Estimates for ideal, clean interfaces

* film of tetragonal TiAl3(101) on hexagonal MoP(0001): surrogate r2SCAN+rVV10 work per unit area to separate the interface into two free surfaces 4.25 J m⁻²